Neural-network predictions (not calculations):

amorphous germanium-arsenic-tellurium (22 at.% Ge, 16 at.% As and 62 at.% Te) | ML-r²SCAN (remark: a learned potential made the glass) | static dielectric constant 24
CsLa2CuS4 (space group P-6m2, #187) | ML-HSE06 with spin-orbit coupling where it matters, averaged at 300 K, over all directions | mean hole mass in HSE06 2.6 mₑ
Cmcm TiSi2(010) on F-43m NbRuSb(110) | ML-r2SCAN+rVV10 (remark: this method failed a lab check) | work of separation 3.0 J/m²
Cr2Ag4SnGeRh2S12 (space group C2/m, #12) | ML-r²SCAN | electronic permittivity by r2SCAN 9
AgInO2 (space group R-3m), Ag migration by the interstitial mechanism, charge: 1, path: the easiest | ML-r2SCAN on a learned potential's paths | migration barrier 0.0 eV
a-Al24.3Ca7.2Ge4.8Si3.6O60.2 | ML-r2SCAN with HSE06's shift (remark: a learned potential made the glass; this method failed a lab check) | predicted Tauc gap 5.2 eV
Pd3Pt2S2(110) (space group I2_13, #199) | ML-RPBE | adsorption energy of O by RPBE 1.3 eV
La4MgAl (space group F-43m, #216), La and Mg on each other's sites, charge: 0 | ML-r²SCAN | energy to exchange two nearby atoms 0.7 eV
a-Ti23.5Ba7.4Lu2.9Sc2.9O63.2 | ML-r2SCAN+rVV10 (remark: a learned potential made the glass) | formation energy -3.5 eV/atom
Cr6GaAl (space group Pm-3), Ga migration by the vacancy mechanism, path: the easiest | ML-r2SCAN on a learned potential's paths | migration barrier 1.3 eV
KLi4NbO5 (space group P-1, #2), iron atom occupying a lithium lattice site | ML-r2SCAN with HSE06 band edges (remark: further charges may be stable) | transition level above valence band (+1/0) 4.2 eV
CdHgTe2 (space group P3m1), interstitial H, in the growth that favours it most | ML-r2SCAN+rVV10 with HSE06 band edges (remark: further charges may be stable) | formation energy with Fermi level in mid gap 1.4 eV
Ca2YC (space group P63/mmc), (10-12) surface | ML-r²SCAN | work function 2.7 eV
Hf3TiPo2 (space group Pmma) | ML-r²SCAN | bulk modulus 40 GPa
Pb5S2Br6 (space group C2/m, #12), temperature: 300 | ML-r2SCAN+rVV10 | mean lattice thermal conductivity with one isotope of each element at 300 K by the Boltzmann equation in r2SCAN 0.5 W/(m K)
YCo2Cu3 (space group Cmmm, #65) | ML-r²SCAN | energy of formation -0.1 eV per atom